CaLaMnO6Sn [P1], T = 300 K | ML-r2SCAN+U | isotopically pure lattice thermal conductivity: 4.0 W/m·K
Ba3Sb3Ti2 [R-3m] | ML-r2SCAN meta-GGA | E_f: -0.87 eV atom⁻¹
Y0.5La0.5GaO3/CaTi0.75Sn0.25O3 (substrate: SrTiO3(001)) | an ML model of a dielectric-dependent hybrid+SOC (remark: this method failed a lab check) | band offset VBM(La0.5Y0.5GaO3) − VBM(CaSn0.25Ti0.75O3): 0.05 eV
CuNi4O22P6Zn2 [P21] | ML-r2SCAN meta-GGA | ε_s: 7.8
Al49B22Si [C2/m] | ML-r2SCAN meta-GGA | E_f: -0.03 eV atom⁻¹
AlAs0.5625Sb0.4375/Hg0.25Cd0.75S0.4375Se0.5625 on GaAs(110) | ML-HSE06+SOC (remark: this method failed a lab check) | band offset CBM(Hg0.25Cd0.75S0.4375Se0.5625) − CBM(AlAs0.5625Sb0.4375): -0.78 eV
AlGaN2(110) [wurtzite (10-10)]/RuSb2(110) | ML-r2SCAN+rVV10 with HSE06 band edges | band offset VBM(AlGaN2) − VBM(RuSb2): -1.82 eV
Ca5VP4 [P21/m] | ML-r2SCAN+rVV10 | mean linear CTE at 300 K: 12.3 10⁻⁶/K
CaGa2Mg2N4 [Cm] | ML-HSE06 hybrid DFT | predicted E_g: 2.83 eV
C14H18As4 [Pc] | ML-HSE06 hybrid DFT | predicted E_g: 3.63 eV
InP0.625Sb0.375/Al0.5Ga0.5As on InAs(001) | ML-HSE06+SOC (remark: this method failed a lab check) | band offset VBM(InP0.625Sb0.375) − VBM(Al0.5Ga0.5As): 0.15 eV
AsNbO5 [P4/n], germanium on the arsenic site | ML-HSE06 hybrid DFT (remark: further charges may be stable) | (0/-) thermodynamic transition level above the valence band edge: 0.91 eV